# Output of a DFT surrogate for possibly hypothetical materials

[ML-r²SCAN] Ba2Au3Al (Pmm2): interband imaginary permittivity ε″ at 5 eV = 5.4
[ML-r²SCAN] Ag₂NbO₃ (P-3): cell volume per atom = 14 A^3/atom
[ML-r²SCAN] Pd2MgSn (Imma): C_abs/V of a small sphere in water (400–700 nm) = 28 μm²/μm³
[ML-r²SCAN] CeWB₄ (Pbam): dielectric loss factor ε″ at 633 nm wavelength = 18